# Estimates from a network trained on simulations for known or invented materials (not calculations)

| compound | functional | remark | energy of formation [eV per atom] |
|---|---|---|---|
| a-Se-Ga-Ag (11 at.% Ga and 8 at.% Ag, balance Se) | ML-r²SCAN+rVV10 | a learned potential made the glass | -0.09 |
| Ni-B metallic glass (4 at.% B, balance Ni) | ML-r²SCAN | a learned potential made the glass | 0.11 |
| a-IGZO (In:Zn:Ga = 40:38:22) | ML-r²SCAN+rVV10 | a learned potential made the glass | -1.75 |
| amorphous aluminum silicon lanthanum oxide (Al$_{0.52}$Si$_{0.27}$La$_{0.21}$O$_{1.635}$) | ML-r²SCAN+rVV10 | a learned potential made the glass | -3.29 |
| a-Te-Ag-Sb (14 at.% Ag and 7 at.% Sb, balance Te) | ML-r²SCAN+rVV10 | a learned potential made the glass | 0.08 |
| amorphous As15Ge9Se76 | ML-r²SCAN+rVV10 | a learned potential made the glass | -0.04 |
| amorphous Ti62Ta22Nb16 oxide | ML-r²SCAN+rVV10 | a learned potential made the glass | -3.16 |
| a-Si$_{0.364}$B$_{0.227}$N$_{0.409}$:H (12 at.% H, 2.519 g/cm3) | ML-r²SCAN+rVV10 | a learned potential made the glass | -0.59 |
| amorphous Sc73Co27 oxide | ML-r²SCAN+rVV10 | a learned potential made the glass | -3.31 |
| a-Sn-Te-Nb (19 at.% Te and 12 at.% Nb, balance Sn) | ML-r²SCAN+rVV10 | a learned potential made the glass | 0.07 |
| amorphous aluminum silicon strontium oxide (Al$_{0.46}$Si$_{0.44}$Sr$_{0.1}$O$_{1.67}$) | ML-r²SCAN+rVV10 | a learned potential made the glass | -3.12 |
| Ta-Zr-Ni metallic glass (30 at.% Zr and 14 at.% Ni, balance Ta) | ML-r²SCAN | a learned potential made the glass | 0.07 |
| amorphous La77Nb15Co8 | ML-r²SCAN | a learned potential made the glass | 0.11 |
| amorphous Hf76B14P10 | ML-r²SCAN | a learned potential made the glass | -0.33 |
| a-Ta-As-S (43 at.% As and 9 at.% S, balance Ta) | ML-r²SCAN+rVV10 | a learned potential made the glass | -0.42 |
| a-Hf-Sc-Ta-O (cation ratio Hf:Sc:Ta = 82:11:7) | ML-r²SCAN+rVV10 | a learned potential made the glass | -3.70 |
| amorphous tungsten zinc gallium magnesium oxide (W$_{0.35}$Zn$_{0.3}$Ga$_{0.28}$Mg$_{0.07}$O$_{1.84}$) | ML-r²SCAN+rVV10 | a learned potential made the glass | -2.07 |
| amorphous aluminum sodium silicon zirconium oxide (Al$_{0.46}$Na$_{0.24}$Si$_{0.18}$Zr$_{0.12}$O$_{1.41}$) | ML-r²SCAN+rVV10 | a learned potential made the glass | -3.06 |
| amorphous titanium scandium tellurium oxide (Ti$_{0.52}$Sc$_{0.44}$Te$_{0.04}$O$_{1.78}$) | ML-r²SCAN+rVV10 | a learned potential made the glass | -3.44 |
| a-Te-Si-Se-Cu (26 at.% Si, 15 at.% Se and 12 at.% Cu, balance Te) | ML-r²SCAN+rVV10 | a learned potential made the glass | -0.05 |
| amorphous Si46Ge36P18 oxide | ML-r²SCAN+rVV10 | a learned potential made the glass | -2.38 |
| amorphous niobium scandium silicon aluminum oxide (Nb$_{0.44}$Sc$_{0.38}$Si$_{0.15}$Al$_{0.03}$O$_{2.015}$) | ML-r²SCAN+rVV10 | a learned potential made the glass | -3.20 |
| a-(Zr$_{0.68}$Ti$_{0.32}$)O$_2$ | ML-r²SCAN+rVV10 | a learned potential made the glass | -3.56 |
| a-Se-Te-Ge (33 at.% Te and 19 at.% Ge, balance Se) | ML-r²SCAN+rVV10 | a learned potential made the glass | -0.06 |
| a-N-Nb-H-C (29 at.% Nb, 22 at.% H and 16 at.% C, balance N, 2.176 g/cm3) | ML-r²SCAN+rVV10 | a learned potential made the glass | -0.61 |
| a-Si$_{31.1}$La$_{9.3}$O$_{26.8}$N$_{32.8}$ | ML-r²SCAN+rVV10 | a learned potential made the glass | -2.08 |
| a-Si-La-As (40 at.% La and 7 at.% As, balance Si) | ML-r²SCAN+rVV10 | a learned potential made the glass | -0.68 |
| a-H-O (43 at.% O, balance H, 1.944 g/cm3) | ML-r²SCAN+rVV10 | a learned potential made the glass | -1.17 |
| amorphous Al57Y26Ti17 oxide | ML-r²SCAN+rVV10 | a learned potential made the glass | -3.43 |
| a-Ba$_{22.5}$Si$_{21.6}$O$_{36.3}$N$_{19.6}$ | ML-r²SCAN+rVV10 | a learned potential made the glass | -2.46 |
| a-Si-Sr-Y-O (cation ratio Si:Sr:Y = 84:8:8) | ML-r²SCAN+rVV10 | a learned potential made the glass | -3.07 |
| a-Al-Se-Sb (32 at.% Se and 11 at.% Sb, balance Al) | ML-r²SCAN+rVV10 | a learned potential made the glass | -0.45 |